The following values are all machine-learning estimates of the named functional's results, rather than calculations or measurements. Some random noise has been added.

The pair binding energy (neutral defects, > 0 is attractive) obtained with surrogate HSE for Ca$_{Si}$–Ag$_{i}$ in Si-I is 2.87 eV.
Modelling the Sb–La complex (Sb_O–La_In) in bixbyite In2O3 (No. 206) with surrogate HSE, one finds that the binding energy of the complex (neutral pair from neutral constituents, isolated defects minus complex) is 0.0 eV.
The surrogate HSE value of the neutral-pair binding energy for a pair of adjacent defects in single-layer molybdenum ditelluride comprising one B atom adsorbed on the sheet and F substituting for Mo is 2.3 eV.
The surrogate HSE data give the defect-defect binding energy for an empty Mo lattice site in the first coordination shell of one Cl atom in place of a host Se atom in single-layer molybdenum diselenide (remark: all defects neutral) as 2.38 eV.
For reference, the surrogate HSE association energy (positive means attraction) for neutral defects for the (Li_i + V_La) complex in hexagonal lanthanum sesquioxide (#164) is 5.80 eV.
The relaxed separation work (lower of the values for leaving the impurity on the film or on the substrate) for gold (001) on rhenium diboride (101̄0) with 12.3 atoms of C per square nanometre where the two meet (remark: not checked against measurements), according to surrogate r²SCAN, is 1.0 J/m^2.
